Surrogate-model predictions

When a film of hexagonal Sr(0001) on monoclinic MgGeO3(110) is calculated with ML-predicted r2SCAN+rVV10 (remark: this method failed a lab check: work of separation), the work of separation (WoS) is 0.95 J/m^2.

We ran ML-predicted r2SCAN+rVV10 on a film of L12 NbRh3(111) on hexagonal Tc(0001) and found that its work of separation (WoS) is 5.6 J/m^2.

When a film of rutile RuO2(100) on tetragonal HfO2(100) is calculated with ML-predicted r2SCAN+rVV10 (remark: this method failed a lab check: work of separation), the work of separation (WoS) is 1.61 J/m^2.

When R-3m RbLuO2(10-14) on R-3m Th3N4(0001) is calculated with ML-predicted r2SCAN+rVV10, the work of separation (WoS) is 0.96 J/m^2.